ML-r2SCAN+rVV10 predicts that the hexagonal ordered Ba1.5Sr1.5SnN(10-10) surface [P63/mmc] has a surface energy of 0.67 J/m2.
ML-DFT (r2SCAN) predicts that the orthorhombic Be7CrFe4Si4V8(010) surface [Pnc2] has a work function of 4.43 eV.